Predictions of a model fitted to DFT for known or invented materials (not calculations).

Hf-terminated SrHfO₃(010) (orthorhombic perovskite type) covered by Al₃Sc(111) by ML-r2SCAN+rVV10 (remark: this method failed a lab check) → work of separation 1.3 J m-2
BiOCl(001) (matlockite type) covered by Sb(0001) by ML-r2SCAN+rVV10 (remark: this method failed a lab check) → work of separation 0.3 J m-2